compound  symmetry  method  ε(0)
monoclinic Na3BP2  #14  ML-r²SCAN  9.2
tetragonal KOH  #129  ML-r²SCAN and r²SCAN+rVV10  7.7
orthorhombic NaRb3O2  #72  ML-r²SCAN  10.3
tetragonal Ag2HgSnSe4  #82  ML-r²SCAN  16.1
trigonal Al3V3Fe2Bi2O11  #164  ML-PBEsol+U  15.8
triclinic Ti2(SeO4)3  #2  ML-r²SCAN+U and HSE06  13.1
orthorhombic Ba2InTiS5  #36  ML-r²SCANh  14.6
orthorhombic LuAg2ScSe2S2  #26  ML-r²SCANh  16.8
hexagonal CaCeN2  #194  ML-r²SCAN  42.9
trigonal Mg2In2Se2S3  #164  ML-r²SCAN and r²SCAN+rVV10  11.0
tetragonal Li2CeMnO4  #119  ML-r²SCAN+U and HSE06  31.2
tetragonal Pb4MgSeS4  #87  ML-r²SCAN  111
monoclinic PrN5  #11  ML-r²SCAN  10.3
tetragonal Cs3RbGe6  #139  ML-r²SCAN  11.9
triclinic Ca2NiMoO6  #1  ML-r²SCAN+U and PBEsol+U  22.1
triclinic Li6In2Ge2TeO13  #1  ML-r²SCAN  9.8
monoclinic Ca3Ga2Ge4O14  #9  ML-r²SCAN  12.2
tetragonal Na2MgV4O12  #125  ML-PBE0  7.4
orthorhombic CaMgO2  #31  ML-r²SCAN  12.5
rhombohedral Sr6ScCr(AlO3)6  #148  ML-r²SCAN+U and HSE06  11.0
rhombohedral Cr2Mo4PbS14  #167  ML-r²SCAN and PBEsol+U  18.9
monoclinic Ba3SrNb2O9  #14  ML-r²SCAN  38.1
double perovskite Ca2ScTaO6  -  ML-r²SCAN  31.0
Mg4MnSe4S  I-4  ML-r²SCAN+rVV10 and HSE06  6.6
tetragonal AgZn2AlO4  #121  ML-r²SCAN  9.1
orthorhombic Ba3GdY2Al2InTe9  #63  ML-r²SCAN+rVV10 and PBEsol  18.5
Fe2RhBO6  Pna21  ML-r²SCAN+U and HSE06  13.8
trigonal Zr2GeO6  #150  ML-r²SCAN  24.8
monoclinic CaMn2O(PO4)2  #5  ML-r²SCAN+U and HSE06  9.2
Ca2HfTe3S  Cmc21  ML-r²SCAN  23.5
tetragonal Rb2TiHF7  #99  ML-r²SCAN  6.23
hexagonal GaF3  #182  ML-r²SCAN  6.12